ML estimates for known or invented materials (not simulated directly):

We ran ML-DFT (r2SCAN) on the (100) surface of Ta2B [I4/m] and found that its electron work function is 4.09 eV.